* amorphous Si₀.₇Zr₀.₃O₂/1L-WSe₂: ML-r²SCAN with hybrid band edges (remark: a learned potential made the glass; this method failed a lab check) conduction band offset ΔE_c (positive if lower in WSe₂) 1.75 eV
* Fm-3m KF(100) on P42/mnm TiO2(100): ML-r²SCAN+rVV10 with HSE06 band edges valence band offset ΔE_v (positive if lower in TiO₂) 0.19 eV
* BaRh₂Ga₂ in P2₁/c, no. 14: ML-DFT (r2SCAN) K_0 83 GPa
* Sr4RhTaO8 in Cmmm, Li on Sr's site: ML-r²SCAN with HSE06 band edges (remark: further charges may be stable) trap level E_t − E_v (0/-) 0.80 eV
* PtZn2Ga in I4/mmm, (103) surface: ML-DFT (r2SCAN) surface formation energy 0.87 J/m²
* Fe₄Pd in R3̄m, no. 166, (011̄5) surface plane: ML-r²SCAN+rVV10 surface formation energy 2.48 J/m²
* Fm-3m SrSe(100) on P4/nmm ThOSe(001): ML-r²SCAN+rVV10 (remark: this method failed a lab check) interface separation energy 0.53 J/m²
* CaSe in Fm-3m, (100) surface, from the bulk band edges: ML-r²SCAN+rVV10 ionization potential (IP) 4.97 eV
* Li₂In₂SiO₆ in Pm3̄m, no. 221, (210) surface plane: ML-r²SCAN+rVV10 surface formation energy 1.04 J/m²
* amorphous Hf78Si22 oxynitride with 11% N: ML-DFT (r2SCAN) (remark: a learned potential made the glass) DC dielectric constant 15.9
* BaHf₂O₅ in C2/m, no. 12, K_Ba defect, under the most favorable growth conditions for the defect: ML-r²SCAN with HSE06 band edges (remark: further charges may be stable) defect formation energy at mid-gap -0.75 eV
* Ag3SnP7 in P21/m: ML-DFT (r2SCAN) m_e* 0.37 m_e
* InAs/In₀.₂₅Al₀.₁₈₇₅Ga₀.₅₆₂₅As₀.₅Sb₀.₅, pseudomorphic on InP(001): ML-HSE06+SOC (remark: this method failed a lab check) valence band offset ΔE_v (positive if lower in In₀.₂₅Al₀.₁₈₇₅Ga₀.₅₆₂₅As₀.₅Sb₀.₅) -0.25 eV
* a-Ta₀.₂₉Te₀.₃₅Se₀.₃₆: ML-r²SCAN+rVV10 (remark: a learned potential made the glass) formation energy -0.50 eV per atom
* crystalline Ta₃AuN₄ gate on amorphous ZrO₂: ML-DFT (r2SCAN) (remark: a learned potential made the glass; this method failed a lab check) effective work function (EWF) 4.37 eV
* Mg₈RuGa₂ in C2/m, no. 12: ML-DFT (r2SCAN) shear modulus μ 28.1 GPa
* Ca₂Rh₄GeAs₃ in P4̄m2, no. 115: ML-DFT (r2SCAN) K_0 132 GPa
* AgCd₂AlTe₄ in Pmn2₁, no. 31, (110) surface plane, from the bulk band edges: ML-hybrid DFT (HSE06) ionization potential (IP) 5.66 eV
* Ru (0001) on β-gallia-type Ga₂O₃ (100): ML-r²SCAN+rVV10 (remark: this method failed a lab check) work of interfacial separation per unit area 1.14 J/m²
* Si (111)/MoPt₂Si₃ interface, with segregated Zn: ML-r²SCAN with HSE06 band edges (remark: this method failed a lab check) Schottky barrier Φ_n 0.69 eV
* GaAs/In₀.₁₂₅Ga₀.₈₇₅As₀.₆₈₇₅Sb₀.₃₁₂₅, pseudomorphic on In₀.₀₆₂₅Al₀.₇₅Ga₀.₁₈₇₅As(110): ML-HSE06+SOC (remark: this method failed a lab check) valence band offset ΔE_v (positive if lower in In₀.₁₂₅Ga₀.₈₇₅As₀.₆₈₇₅Sb₀.₃₁₂₅) -0.50 eV
* DyYRhAg in F4̄3m, no. 216: ML-DFT (r2SCAN) resistivity ρ at 300 K 15.1 μΩ-cm
* ZnTiO₃ in I4/mcm, no. 140: ML-DFT (r2SCAN) electronic dielectric permittivity ε_el (r2SCAN meta-GGA) 5.92
* P-3m1 CaMg2N2(0001) on P4/mbm YB4(001): ML-r²SCAN+rVV10 (remark: this method failed a lab check) interface separation energy 2.45 J/m²